Estimates from a network trained on simulations for possibly hypothetical materials.

| compound | symmetry | system | theory | remark | result |
|---|---|---|---|---|---|
| Zn3Au on amorphous ZrO2 | - | - | ML-r²SCAN | a learned potential made the glass; this method failed a lab check | effective metal work function 4.0 eV |
| ordered Cs1.5Rb0.5CGe | #112 | - | ML-r²SCAN | - | directionally averaged lattice thermal conductivity κ_l at 300 K for a monoisotopic composition (Peierls–Boltzmann equation, r2SCAN) 0.4 W/mK |
| Ba2CdBiSb | #36 | - | ML-HSE | - | estimated band gap 0.6 eV |
| Zn0.875Mg0.125S0.0625Te0.9375/InxAl1−xAs (x = 0.3125) grown on InP(110) | - | - | ML-HSE06 + spin-orbit coupling | this method failed a lab check | E_c(In0.3125Al0.6875As) - E_c(Zn0.875Mg0.125S0.0625Te0.9375) -0.5 eV |
| InP1−xSbx (x = 0.5625)/CdS grown on GaSb(001) | - | - | ML-HSE06 + spin-orbit coupling | this method failed a lab check | E_c(CdS) - E_c(InP0.4375Sb0.5625) -0.1 eV |
| amorphous As32Ga10Te58 | - | - | ML-r²SCAN with HSE06's shift | a learned potential made the glass; this method failed a lab check | estimated Tauc gap 0.7 eV |
| amorphous Zr47Bi27Fe19Si7 oxide | - | - | ML-r²SCAN+rVV10 | a learned potential made the glass | Young's modulus 90 GPa |
| ordered AgSn0.5Si0.5Se2 | #31 | - | ML-r²SCAN+rVV10 | - | effective mass of electrons 0.5 mₑ |
| Pbam Bi2Al4O9(100) on top of Pnma MoO3(100) | - | - | ML-r²SCAN+rVV10 with HSE06 band edges | - | E_v(Bi2Al4O9) - E_v(MoO3) 2.2 eV |
| Tc3Y | P63/mmc | (21-30) surface | ML-r²SCAN | - | work function Φ 3.3 eV |
| La2Ag3Zn | #8 | - | ML-r²SCAN | - | formation enthalpy -0.3 eV/atom |
| Sr4Ta14O23 | #65 | oxygen vacancy (V_{O}) diffusion, path: the easiest | ML-r²SCAN on a learned potential's paths | - | diffusion barrier 1.3 eV |
| CaTiO3 | #161 | - | ML-r²SCAN | - | effective mass of electrons 2.1 mₑ |
| Nb2Si2Mg | #107 | - | ML-r²SCAN | - | plasma energy 2.2 eV |
| Ga2S3 (10-1) surface | #4 | from the bulk band edges | ML-HSE | - | ionization energy 6.8 eV |
| Mg2AuAlSe4 | #121 | - | ML-r²SCAN+rVV10 | - | effective mass of electrons 0.18 mₑ |
| BeCrO4 (001) surface | #2 | - | ML-r²SCAN+U+rVV10 | - | ionization energy 8.4 eV |
| CoCuMg2Ag2 (310) surface | #122 | - | ML-r²SCAN+rVV10 | - | surface energy σ 1.3 J/m² |
| K2NaInF6 | #14 | - | ML-HSE | - | estimated band gap 7.9 eV |
| LiAgBiCl5 | #4 | - | ML-r²SCAN+rVV10 | - | estimated band gap 3.1 eV |
| a-Ta2Ti2O9/single-layer WSe2 insulator-semiconductor interface | - | - | ML-r²SCAN with hybrid band edges | a learned potential made the glass; this method failed a lab check | electron barrier height -0.1 eV |
| LiNb3Ir4Sb4 | #121 | - | ML-r²SCAN | - | formation enthalpy -0.7 eV/atom |
| amorphous In15Se51Al34 | - | - | ML-r²SCAN | a learned potential made the glass | static dielectric constant 12 |
| CsNpSe2F (001) surface | #11 | - | ML-r²SCAN+rVV10 | - | ionization energy 4.2 eV |
| CsLiInBr3 | #11 | - | ML-HSE | - | estimated band gap 3.7 eV |
| Ba2PaAs3 | #12 | temperature: 300 | ML-r²SCAN+rVV10 | - | directionally averaged lattice thermal conductivity κ_l at 300 K for a monoisotopic composition (Peierls–Boltzmann equation, r2SCAN) 4 W/mK |
| Na5Ga4TcO6F10 | #36 | - | ML-r²SCAN | - | effective mass of electrons 11 mₑ |
| Pt15AlSn4 | #123 | - | ML-r²SCAN | - | formation enthalpy -0.5 eV/atom |
| amorphous Si64Y36 oxynitride with 38% N | - | - | an ML model of a learned potential | - | density (d) 3.7 g cm⁻³ |
| Pb4Hf3O10 | #139 | at 300 K | ML-r²SCAN | - | monoisotopic lattice thermal conductivity 1.7 W/mK |
| Ge3TeSe2 | #156 | Cu_{Se} | ML-r²SCAN+rVV10 with HSE06 band edges | further charges may be stable | (0/1−) defect level above the top of the valence band 0.0 eV |
| antifluorite Mg2C | - | Li_{Mg} | ML-r²SCAN with HSE06 band edges | further charges may be stable | (0/1−) defect level above the top of the valence band 0.0 eV |